These calculated values have been blurred a little, so none is exact

bulk 2H-MoS2, Nb atom occupying a Mo site next to a V_S vacancy by approximate HSE06 → binding energy for E_F pinned at mid-gap 0.15 eV
polar orthorhombic HfO2, C occupying one O site with Zr at a site normally held by Hf as its nearest neighbour by approximate HSE06 → E(+1/-2) − E_VBM 3.15 eV
monoclinic ZrO2 (P21/c), C on O's site by approximate HSE06 (remark: the host may rearrange around C_O(+4)) → (+4/+3) level measured from the valence band maximum 2.5 eV
Hf0.5Zr0.5O2 in hafnia's polar orthorhombic form, with Hf and Zr in alternate (001) planes, Ti at a Hf site by approximate HSE06 → CBM-referenced depth of ε(-1/-2) 0.36 eV
hexagonal La2O3, Y_La-O_i complex by approximate HSE06 (remark: the host may rearrange around O_i(+2)) → pair binding energy for a Fermi level at the host's own trapped hole's level 0.66 eV
alpha-Al2O3 (R-3c), nearest-neighbor pair of a Mg_Al substitution and substitutional C on the O sublattice by approximate HSE06 → ε(0/-1) − E_V 3.49 eV
4H-SiC, B on C's site next to Cl on C's site by approximate HSE06 → transition level above valence band (+1/0) 2.37 eV